Estimates, from a fitted model

# ML-estimated band gap [electronvolts]; ML-estimated enthalpy of formation [eV/atom]; ML-estimated Young modulus [GPa]; ML-estimated temperature of fusion [kelvin]
Ta7Mn3O19: 2.88, -2.9, 200, 2000
Cu0.5GePb1.69Na0.06S4: 1.60, -0.51, 47, 1000
Bi2Ga3Rb3S6O21: 3.95, -1.7, 58, 1000
Cu3Hf2K3S7: 1.88, -1.3, 58, 1300
CsTa3Se1.96S0.04O12: 3.92, -2.3, 100, 1400
Eu2Cs3Cl7: 3.12, -2.5, 23, 1000
KEu3Cl2O4: 2.81, -3.1, 80, 1600
SnH5CI2.6Br0.4N2: 1.66, -0.31, 14, 530
Sn0.84Mn0.16O2: 3.21, -1.9, 260, 1800
Zn0.4S0.7In0.6As0.3: 1.57, -0.64, 64, 1300
As0.16Sb1.84O2.73S0.27: 2.94, -1.3, 48, 880
La0.89Bi1.11S3: 0.98, -1.3, 69, 1400
Rb2SnBr5.8I0.2: 2.63, -1.4, 16, 800
EuTeCl: 1.22, -2.0, 46, 1200
Cu1.24Ni0.76O: 1.37, -0.68, 90, 1300
LaAl3S6: 3.21, -1.7, 71, 1500